Neither calculated nor measured, every value below is a machine-learned model's estimate of what the named method would find. Some random noise has been added.

Density functional theory with surrogate r2SCAN puts the relaxed separation energy per unit area for Sc(0001)/sinoite-type Si2N2O(110) with Zr at 7.9 atoms per nm² between film and substrate (remark: not checked against measurements) at 2.33 J/m2.
Applied to the defect in germanium made by adding a single Al interstitial to a vacant site bordered by four Al in substitutional positions (remark: all defects neutral), surrogate HSE06 gives the stepwise interstitial binding energy as 2.55 eV.
For an extra Cr atom between lattice sites at the junction of Hf2Ga3 (relaxed from COD 1522706) and Si(110) (remark: an idealized interface), the segregation energy per atom (most stable interface position minus a position inside the semiconductor) expected from surrogate r2SCAN is -3.4 eV.
The surrogate r2SCAN data give the dopant segregation energy for a single Sb atom replacing Ge at the interface that Ge(001) forms with TaMoN (remark: an idealized interface) as about -0.8 eV.
With exchange and correlation described by surrogate r2SCAN, the dopant segregation energy for As substituting for Si sitting between the ScNiSi film and the Si(001) surface (remark: an idealized interface) is -1.13 eV.
The interfacial segregation energy (energy at the preferred interface site, taking the semiconductor interior as zero) obtained with surrogate r2SCAN for an extra Hf atom between lattice sites at the interface of ScSn2 on Si(110) (remark: an idealized interface) is about -2.12 eV.
Entry for Ag(001) on scheelite-type HfGeO4(001) with O at 7.7 atoms per nm² where the two meet (remark: not checked against measurements): surrogate r2SCAN work of separation (relaxed, with the impurity staying on whichever surface gives the lower energy) = 0.2 J/m².
As for an interstitial Li atom adjacent to Au at an interstitial site in monoclinic HfO2 (remark: all defects neutral), the defect-pair binding energy with surrogate HSE06 comes out at 2.93 eV.
At the surrogate HSE06 level, the pair binding energy for the first-neighbour pair formed by an interstitial Na atom and a single Br atom replacing Ge in SiGe (F-43m) (remark: all defects neutral) is about 1.0 eV.
